Estimates for ideal, clean interfaces

Pm-3m RuAl(100) on Pbam PbZrO3(011) / ML-estimated r2SCAN+rVV10 (remark: this method failed a lab check: work of separation) / work of separation 2 J/m²